amorphous S39Ga11Te38Se12; ML-r²SCAN+D3 (remark: a learned potential made the glass); formation energy: -0.12 eV/atom
amorphous Ge₀.₅Te₀.₃₈S₀.₁₂; ML-r²SCAN+D3 (remark: a learned potential made the glass); formation energy: 0.01 eV/atom
amorphous Al₀.₆₉Sc₀.₁₆Te₀.₁₃Ti₀.₀₂O₁.₅₇₅; ML-DFT-r2SCAN (remark: a learned potential made the glass); formation energy: -2.98 eV/atom
amorphous Si53Sr29Al15Ti3 oxide; ML-DFT-r2SCAN (remark: a learned potential made the glass); formation energy: -3.11 eV/atom
amorphous Si₀.₉₆Sc₀.₀₄O₁.₉₈; ML-DFT-r2SCAN (remark: a learned potential made the glass); formation energy: -2.94 eV/atom
amorphous Sc₀.₃₉La₀.₃₇Si₀.₂₄O₁.₆₂; ML-DFT-r2SCAN (remark: a learned potential made the glass); formation energy: -3.47 eV/atom
amorphous Ge36Ga20Se44; ML-r²SCAN+D3 (remark: a learned potential made the glass); formation energy: -0.24 eV/atom
amorphous Al41Si35La24 oxynitride with 12% N; ML-DFT-r2SCAN (remark: a learned potential made the glass); formation energy: -2.97 eV/atom
amorphous Si60Al40 oxide; ML-DFT-r2SCAN (remark: a learned potential made the glass); formation energy: -2.97 eV/atom
amorphous Ge₀.₁₁As₀.₃Sb₀.₂₄S₀.₃₅; ML-r²SCAN+D3 (remark: a learned potential made the glass); formation energy: -0.05 eV/atom
amorphous Al₀.₄₈Si₀.₃₅Mg₀.₁₇O₁.₅₉; ML-DFT-r2SCAN (remark: a learned potential made the glass); formation energy: -3.01 eV/atom
amorphous Si60Al35Ta5 oxynitride with 40% N; ML-DFT-r2SCAN (remark: a learned potential made the glass); formation energy: -2.15 eV/atom